Surrogate-model predictions

polar orthorhombic HfO2, Sc substituting for Hf as a nearest neighbour of a single Be atom replacing Hf by ML-predicted HSE06 → charge-conserving binding energy for Be_Hf(0) + Sc_Hf(-1) → Be_Hf–Sc_Hf(-1) 0.78 eV
ZrO2 [P42/nmc], Ga migration by the vacancy mechanism, tetragonal, on Zr's site, paired with a vacancy of Zr, charge -5 by ML-estimated HSE06 → long-range migration barrier 2.54 eV
InGaZnO4 [P2/m], Cd at a site normally held by Ga and one W atom in place of a host Ga atom on neighbouring sites, an ordered alloy by ML-estimated HSE06 (remark: shallow levels aren't counted) → position of the +2/+1 level above the VBM 2.35 eV
wurtzite GaN [P63mc], one Sn atom in place of a host Ga atom adjacent to an extra Cu atom between lattice sites by ML-estimated HSE06 → pair binding energy (Sn_Ga(+1) + Cu_i(-1) → Sn_Ga–Cu_i(0)) 0.83 eV
Cu2O [Pn-3m], Pd_i [+1], cuprite by ML-r2SCAN → energy barrier for diffusion (excluding formation) 0.56 eV
wurtzite AlN [P63mc], vacant Al site next to the Cl_N substitutional defect by surrogate HSE06 → reaction energy gain for Cl_N(+2) + v_Al(-3) → Cl_N–v_Al(-1) 4.62 eV
Al2O3, -1 state of Ta on the Al site paired with a Al vacancy, θ-phase by ML-estimated HSE06 → migration barrier 2.73 eV
zinc-blende GaAs, substitutional As on the Ga sublattice next to a V_Ga vacancy by ML-HSE06 → fixed-charge binding energy (q = +1) 0.99 eV
diamond cubic Si, nearest-neighbour pair of Ag on the Si sublattice and Cl at an interstitial site by surrogate HSE06 → binding energy (positive if they attract) (between neutral defects) 1.56 eV
zinc-blende SiGe, O_Si substitutional defect with C at a site normally held by Si as its nearest neighbour, an ordered alloy by ML-estimated HSE06 → binding energy of the neutral pair 0.4 eV
HfSiO4 [I41/amd], diffusing N interstitials in charge state +1, zircon-type by estimated r2SCAN → migration barrier 1.89 eV
bixbyite Y2O3, single Ni interstitial directly beside La substituting for Y by ML-HSE06 → binding energy associated with La_Y(0) + Ni_i(-1) → La_Y–Ni_i(-1) 0.22 eV